Machine-learning estimates, not calculations

Compound, Symmetry, System, Functional, Remark, Result
c-Si, -, carbon–phosphorus defect pair (Cᵢ–P_{Si}), ML-estimated HSE06 hybrid DFT, -, binding energy for EF at midgap (isolated defects minus complex) 0.42 eV
zinc-blende AlAs, -, strontium–phosphorus defect pair (SrAl–PAl), ML-HSE06 hybrid DFT, -, binding energy for (P_{Al}–Sr_{Al})⁰ from P_{Al}⁺ + Sr_{Al}⁻ (isolated defects minus complex) 0.7 eV
4H-SiC, P6₃mc, "migration of the cadmium interstitial, q=0", surrogate HSE06 hybrid DFT, -, migration barrier 0.92 eV
zinc-blende SiGe, -, "platinum–boron defect pair (PtSi–BSi), ordered arrangement of the alloy atoms", ML-HSE06 hybrid DFT, shallow levels aren't counted, (2-/-) CTL above the VBM 0.82 eV
baddeleyite (ZrO₂), -, copper–hafnium defect pair (Cuᵢ–Hf_{Zr}), surrogate HSE06 hybrid DFT, -, binding energy for (Hf_{Zr}–Cuᵢ)⁻ from Hf_{Zr}⁰ + Cuᵢ⁻ (isolated defects minus complex) 0.11 eV
CaF2, Fm-3m, Sc on Ca's site next to Sn on Ca's site, surrogate HSE06 hybrid DFT, -, binding energy for (Sc_{Ca}–Sn_{Ca})²⁻ from Sc_{Ca}⁰ + Sn_{Ca}²⁻ (isolated defects minus complex) 0.78 eV
zircon (ZrSiO₄), -, scandium–sodium defect pair (ScSi–NaSi), surrogate HSE06 hybrid DFT, shallow levels aren't counted, (2-/-) CTL above the VBM 1.68 eV
NiSi2, Fm-3m, "Pd migration by the vacancy mechanism, fluorite-type, on Si's site, paired with a vacancy of Si", ML-r2SCAN meta-GGA, -, migration barrier 1.75 eV